Estimates from a network trained on simulations for real and hypothetical materials.

When CoNi2Ge6Ir2 [P4/mbm] is calculated with ML-r2SCAN, the colour CIELAB (L*) is 77.
When Sc6Ge2BiS3 [Cmc21] is calculated with ML-r2SCAN, the colour CIELAB (L*) is 71.
We ran ML-r2SCAN on Al₃RuY [Pm-3m] and found that its colour CIELAB (L*) is 76.
We ran ML-r2SCAN on Mn6Nb7SiGe2 [P2] and found that its colour CIELAB (L*) is 80.
When In₆CoSr [I-4m2] is calculated with ML-r2SCAN, the colour CIELAB (L*) is 83.
We ran ML-r2SCAN on Rh₁₁Ru₃Pd₆Ni [Immm] and found that its colour CIELAB (L*) is 91.
We ran ML-r2SCAN on BaPd3Se2 [C2/m] and found that its colour CIELAB (L*) is 67.
When Ga₂Ca₃ [P4/mbm] is calculated with ML-r2SCAN, the colour CIELAB (L*) is 85.
When Sn₂Cu₃Sr [C2/m] is calculated with ML-r2SCAN, the colour CIELAB (L*) is 75.
When Zn₉Ba₃Si₂ [Immm] is calculated with ML-r2SCAN, the colour CIELAB (L*) is 80.
We ran ML-r2SCAN on Sn₄Y₃MgBa₂ [P-4m2] and found that its colour CIELAB (L*) is 73.
When Ca₆Al₃In₅AsRh₆ [C222] is calculated with ML-r2SCAN, the colour CIELAB (L*) is 77.
We ran ML-r2SCAN on Ta₃Ti₃Ge₄ [Amm2] and found that its colour CIELAB (L*) is 76.
We ran ML-r2SCAN on KCuP2 [Cmcm] and found that its colour CIELAB (L*) is 65.
When Mg2Au3ZnSn4 [P-4m2] is calculated with ML-r2SCAN, the colour CIELAB (L*) is 82.
When Cu₅FeGa₆Sc₂Ge [P-4m2] is calculated with ML-r2SCAN, the colour CIELAB (L*) is 80.